Properties predicted by machine learning for materials that may not exist (not simulated directly)

Compound  Method  Remark  Reversible work per unit area to separate the interface into two free surfaces [J/m2]
platinum(001)/tungsten monoboride (112) interface  ML-r²SCAN+rVV10  this method failed a lab check  4.66